Surrogate-model predictions

{"formula": "GaPO4 (0001) [P3_121]/ZrS2 (0001) [P-3m1]", "xc": "ML-r2SCAN+rVV10", "separation work [J/m²]": 0.14}
{"formula": "ScAl3 (110) [Pm-3m]/CuAlSe2 (110) [I-42d]", "xc": "ML-r2SCAN+rVV10", "remark": "this method failed a lab check: work of separation", "separation work [J/m²]": 1.62}
{"formula": "CoPt (001) [P4/mmm]/LaRh2 (110) [Fd-3m]", "xc": "ML-r2SCAN+rVV10", "separation work [J/m²]": 3.95}
{"formula": "Ir (100) [Fm-3m]/Cr3C (011) [Pnma]", "xc": "ML-r2SCAN+rVV10", "separation work [J/m²]": 6.02}